Learned estimates of DFT results for known or invented materials (not simulated directly):

Calculations on intermetallic Hf₃Ni₄Bi₄ (space group I-42m, no. 121) with ML-r2SCAN shifted to the HSE06 gap yield an index of refraction at 589 nm for light polarized perpendicular to the c-axis of 5.1.
Calculations on cadmium chromium tin oxide (CdCr₂SnO₆) (space group R3, no. 146) with ML-r2SCAN+U shifted to the HSE06 gap yield an index of refraction at 589 nm for light polarized perpendicular to the c-axis of 2.2.
With ML-r2SCAN shifted to the HSE06 gap, we obtain for ScLaTeO₆ (space group P-31c, no. 163) an index of refraction at 589 nm for light polarized perpendicular to the c-axis of 1.9.
With ML-r2SCAN shifted to the HSE06 gap, we obtain for cesium strontium tin oxide (Cs₂SrSnO₄) (space group R3m, no. 160) an index of refraction at 589 nm for light polarized perpendicular to the c-axis of 1.8.